Surrogate-model predictions

At the estimated r2SCAN+rVV10 level, I4/mcm Hf2Ge(112) on Pm-3m YZn(100) shows a work of separation of 2.87 J/m².
According to estimated r2SCAN+rVV10, Im-3m iron(111) on I4/mcm cobalt distannide (110) has a work of separation of 3.08 J/m².
At the estimated r2SCAN+rVV10 level, I4/mmm indium(110) on P4_2/mnm molybdenum dioxide (101) shows a work of separation of 1.25 J/m².
According to estimated r2SCAN+rVV10, I4/m Ta4N5(001) on Cmmm cadmium uranate (010) (remark: this method failed a lab check: work of separation) has a work of separation of 2.48 J/m².
At the estimated r2SCAN+rVV10 level, Pnnm nickel diantimonide (010) on Pnnm indium monosulfide (101) (remark: this method failed a lab check: work of separation) shows a work of separation of 0.6 J/m².
At the estimated r2SCAN+rVV10 level, I4/mcm ditantalum boride (001) on Pm-3m ruthenium aluminide (110) shows a work of separation of 5.01 J/m².
At the estimated r2SCAN+rVV10 level, I4/mmm indium(101) on P6_3mc gallium nitride (0001)B (remark: this method failed a lab check: work of separation) shows a work of separation of 2.4 J/m².
According to estimated r2SCAN+rVV10, P4_2/mnm CoGa3(001) on Fm-3m manganese(II) oxide (100) (remark: this method failed a lab check: work of separation) has a work of separation of 1.48 J/m².
At the estimated r2SCAN+rVV10 level, Pnma sodium magnesium fluoride (001) on Pbca zinc monoarsenide (010) shows a work of separation of 0.49 J/m².
According to estimated r2SCAN+rVV10, P4/nmm lithium hydroxide (001) on P3_121 germanium dioxide (10-11) has a work of separation of 1.05 J/m².
According to estimated r2SCAN+rVV10, P-3m1 SrZn2P2(0001) on Fm-3m K2SnCl6(111) has a work of separation of 0.4 J/m².
At the estimated r2SCAN+rVV10 level, R-3m copper aluminum oxide (01-12) on R-3m cuprous chromite (01-12) shows a work of separation of 2.42 J/m².
At the estimated r2SCAN+rVV10 level, P63/mcm Y5Si3(0001) on Pnma IrGe(101) shows a work of separation of 3.45 J/m².
At the estimated r2SCAN+rVV10 level, F-43m beryllium telluride (110) on I-42d magnesium silicon arsenide (101) shows a work of separation of 0.67 J/m².
According to estimated r2SCAN+rVV10, Fm-3m Co2FeGa(111) on P2_13 ruthenium monosilicide (100) (remark: this method failed a lab check: work of separation) has a work of separation of 4.79 J/m².
According to estimated r2SCAN+rVV10, Im-3m sodium(110) on R-3c alumina(0001) (remark: this method failed a lab check: work of separation) has a work of separation of 1.34 J/m².
According to estimated r2SCAN+rVV10, I4/mmm CaO2(001) on Fm-3m SrF2(110) has a work of separation of 0.58 J/m².
According to estimated r2SCAN+rVV10, I4_1md niobium arsenide (001) on R-3m CuRhO2(01-12) (remark: this method failed a lab check: work of separation) has a work of separation of 3.79 J/m².
According to estimated r2SCAN+rVV10, I4_1md tantalum phosphide (103) on Fm-3m actinium dihydride (110) has a work of separation of 1.51 J/m².
At the estimated r2SCAN+rVV10 level, P4/mmm NbRu(111) on Cmcm CsCuO(110) (remark: this method failed a lab check: work of separation) shows a work of separation of 0.64 J/m².
At the estimated r2SCAN+rVV10 level, Fd-3m YRh2(100) on Pm-3m LaCd(100) shows a work of separation of 3.53 J/m².
According to estimated r2SCAN+rVV10, P-3m1 Co2AlSi2(11-20) on Fm-3m hafnium nitride (100) has a work of separation of 2.53 J/m².
At the estimated r2SCAN+rVV10 level, P6_3/m Nb3Se4(10-10) on P-4m2 AlInAs2(100) [zincblende (110)] (remark: this method failed a lab check: work of separation) shows a work of separation of 0.92 J/m².
At the estimated r2SCAN+rVV10 level, P6_3mc magnesium telluride (10-10) on R-3m Bi4Te3(10-14) shows a work of separation of 0.51 J/m².
At the estimated r2SCAN+rVV10 level, the tantalum(110)–tantalum(V) nitride (011) (pseudobrookite structure) interface (remark: this method failed its lab check) shows a work of separation of 2.94 J/m².
According to estimated r2SCAN+rVV10, Pm-3m MgPd(110) on Fm-3m LaMg3(110) has a work of separation of 2.14 J/m².
According to estimated r2SCAN+rVV10, P6_3mc cadmium bromide (0001) [4H polytype] on P6_3/mmc potassium antimonide (0001) has a work of separation of 0.3 J/m².
At the estimated r2SCAN+rVV10 level, Fm-3m indium monotelluride (111) on Pm-3m MgPd(100) shows a work of separation of 2.06 J/m².
At the estimated r2SCAN+rVV10 level, Fm-3m Pt(111) on Fm-3m Pd(110) shows a work of separation of 3.41 J/m².
According to estimated r2SCAN+rVV10, I4/m Nb5Se4(100) on Im-3m tantalum(100) has a work of separation of 2.72 J/m².
At the estimated r2SCAN+rVV10 level, Fd-3m YNi2(110) on Pm-3m TmTl(110) shows a work of separation of 2.85 J/m².
At the estimated r2SCAN+rVV10 level, the cadmium(0001)–tantalum(V) nitride (011) (pseudobrookite structure) interface (remark: this method failed its lab check) shows a work of separation of 0.78 J/m².